compound  symmetry  system  theory  result
tetragonal Nd$_{3}$Si$_{6}$N$_{11}$  P4bm  -  ML-r²SCAN  hole mass 1.5 m_e
monoclinic Y$_{4}$OsCl$_{4}$  C2/c  -  ML-r2SCAN+rVV10  hole mass 2.5 m_e
tetragonal MgCdZn$_{2}$Be$_{4}$Te$_{8}$  P$\bar{4}$  carriers: holes  ML-HSE06 with spin-orbit coupling where it matters, averaged at 300 K, over all directions  mean hole mass in HSE06 0.5 mₑ
triclinic C$_{16}$H$_{32}$N$_{4}$O$_{8}$W$_{2}$  P$\bar{1}$  -  ML-r2SCAN+rVV10  hole mass 13 m_e
CsRbHfAg2Se4  P1  -  ML-r²SCAN  hole mass 1.1 m_e
monoclinic C$_{36}$H$_{38}$N$_{4}$O$_{2}$  C2  -  ML-r2SCAN+rVV10  hole mass 10 m_e
SrZnBi4O8  P2_1/c, no. 14  -  ML-r²SCAN  hole mass 4 m_e
monoclinic Rb$_{4}$SrZn$_{3}$Hg$_{4}$Se$_{8}$  C2/c  -  ML-r2SCAN+rVV10  hole mass 1.4 m_e
monoclinic PH$_{26}$C$_{16}$NO$_{6}$  Pm  -  ML-r²SCAN  hole mass 10 m_e
hexagonal HfP$_{2}$Se$_{7}$  P6$_{3}$cm  -  ML-r2SCAN+rVV10  hole mass 1.6 m_e
monoclinic CuNiCr$_{2}$O$_{8}$  C2/m  -  ML-r2SCAN+U  hole mass 4 m_e
monoclinic CaGe$_{2}$Cl$_{6}$  C2/c  -  ML-r²SCAN  hole mass 2.6 m_e
triclinic C$_{16}$H$_{20}$FeLiN  P$\bar{1}$  -  ML-r2SCAN+rVV10  hole mass 31 m_e
MgFe2Mo2O8Br2  C2/m  -  ML-r2SCAN+U  hole mass 16 m_e
cubic Er$_{3}$Cu$_{3}$Sb$_{4}$  I$\bar{4}$3d  -  ML-r²SCAN  hole mass 0.9 m_e
KClBr  C2  -  ML-r2SCAN+rVV10  hole mass 2.8 m_e
tetragonal Li$_{2}$BaGeSe$_{4}$  I$\bar{4}$2m  -  ML-r2SCAN+rVV10  hole mass 0.8 m_e
orthorhombic K$_{2}$Th$_{2}$Se$_{5}$  Cmcm  -  ML-r2SCAN+rVV10  hole mass 1.3 m_e
monoclinic Mn$_{2}$BrCl$_{3}$  C2/m  -  ML-r2SCAN+U+rVV10  hole mass 2.4 m_e
triclinic BaSr$_{4}$CoNi$_{3}$SbO$_{12}$  P$\bar{1}$  -  ML-r²SCAN  hole mass 1.8 m_e
hexagonal BaSrSi$_{2}$Pb$_{2}$O$_{8}$  P6$_{3}$mc  -  ML-r2SCAN+U  hole mass 3.2 m_e
Bi5In2S6Se6Sm  P-1  -  ML-r2SCAN+rVV10  hole mass 1.0 m_e
monoclinic Au$_{3}$O$_{2}$(CO$_{3}$)$_{2}$  P2$_{1}$/c  -  ML-r²SCAN  hole mass 4 m_e
hexagonal RaTeSe  P6$_{3}$/mmc  -  ML-r2SCAN+rVV10  hole mass 0.7 m_e
triclinic Mg$_{7}$F$_{18}$  P$\bar{1}$  -  ML-r2SCAN+U  hole mass 12 m_e
Ba8AsP3Br4  R-3m  -  ML-r2SCAN+rVV10  hole mass 5 m_e
trigonal Mg$_{2}$BiSbTe$_{2}$  P3m1  carriers: holes  ML-HSE06 with spin-orbit coupling where it matters, averaged at 300 K, over all directions  mean hole mass in HSE06 0.3 mₑ
monoclinic CrP$_{4}$O$_{12}$  C2/c  -  ML-r2SCAN+U  hole mass 9 m_e
alpha-LaB$_{3}$O$_{6}$  -  -  ML-r²SCAN  hole mass 2.6 m_e
orthorhombic ZnSnMo$_{2}$O$_{6}$  P2$_{1}$2$_{1}$2  -  ML-r2SCAN+U  hole mass 5 m_e
monoclinic Bi$_{2}$MoO$_{6}$  C2/m  -  ML-r2SCAN+rVV10, without spin-orbit coupling, averaged at 300 K, over all directions  mean hole mass 1.9 mₑ
Li4CrF7  F-43m  -  ML-r2SCAN+U  hole mass 23 m_e